Machine-learning estimates, not calculations

At the ML-estimated HSE06 level, the C_O-C_i pair in alpha-quartz SiO2 (P3221) (remark: shallow levels aren't counted) shows a location of ε(0/-1) above the valence band edge of 5.88 eV.

According to ML-HSE06, Mo substituting for Zr with Ca on the Zr sublattice as its nearest neighbour in baddeleyite (ZrO2) has an equilibrium binding energy at mid-gap of 1.06 eV.

According to ML-predicted HSE06, the Zn-on-Ge substitution with a vacant Ge site as its nearest neighbour in diamond-cubic Ge (Fd-3m) has an equilibrium binding energy at the valence band's top of 1.34 eV.

At the ML-HSE06 level, tellurium on the oxygen site beside boron substituting for titanium in anatase TiO2 shows a binding energy (positive if they attract) (between neutral defects) of 2.56 eV.

At the ML-predicted HSE06 level, an interstitial Cr atom and Ti at a site normally held by Hf side by side in HfO2 (Pca21) shows a neutral-state association energy of 0.99 eV.

At the ML-predicted DFT-HSE06 level, substitutional As on the N site paired with vanadium in an interstitial position in aluminium nitride shows an E_b (As_N⁰ + vanadiumᵢ⁺ -> (As_N–vanadiumᵢ)⁺, isolated defects minus complex) of 0.58 eV.

According to ML-HSE06, the Se-on-O substitution in the first coordination shell of Ga at a site normally held by Zn in wurtzite ZnO has a binding energy (positive if they attract) (Ga_Zn(+1) + Se_O(0) → Ga_Zn–Se_O(+1)) of -0.05 eV.

According to surrogate HSE06, the As_Si-Co_i complex in diamond cubic Si (remark: shallow levels aren't counted) has a transition level above valence band (+2/+1) of 0.66 eV.

According to surrogate HSE06, Al on Ga's site next to K on Ga's site in wurtzite GaN has a binding energy in the neutral charge state of 0.24 eV.

According to ML-estimated HSE06, the 1NN complex of an empty Ga lattice site with As substituting for Ga in β-Ga2O3 (remark: shallow levels aren't counted) has a -1/-3 charge-state transition energy above the VBM of 4.05 eV.

At the estimated HSE06 level, an extra Fe atom between lattice sites next to substitutional P on the Zn site in zinc-blende ZnSe shows a binding energy when E_F lies at mid-gap of 0.27 eV.

According to surrogate HSE06, a H interstitial beside Be on the Al site in α-Al2O3 (R-3c) (remark: shallow levels aren't counted) has a thermodynamic +2/+1 level above the valence band of 0.52 eV.

At the ML-HSE06 level, a single In vacancy and substitutional Ta on the Ga site side by side in InGaZnO4 (P2/m) (an ordered alloy) shows a binding energy of the pair in charge state -1 of 2.08 eV.

At the ML-predicted r2SCAN level, Co in interstitial configuration, q = +3 in LaAlO3 (rhombohedral) shows a long-range migration barrier of 2.58 eV.

According to estimated HSE06, Ni on the C site beside Cl at a C site in 4H-SiC has a binding energy (positive if they attract) (Cl_C(+1) + Ni_C(-1) → Cl_C–Ni_C(0)) of 1.78 eV.

At the ML-HSE06 level, the 1NN complex of substitutional Li on the Mg site with a single Ga atom replacing O in rock-salt MgO shows a binding energy (positive if they attract) (Ga_O(+1) + Li_Mg(-1) → Ga_O–Li_Mg(0)) of 1.21 eV.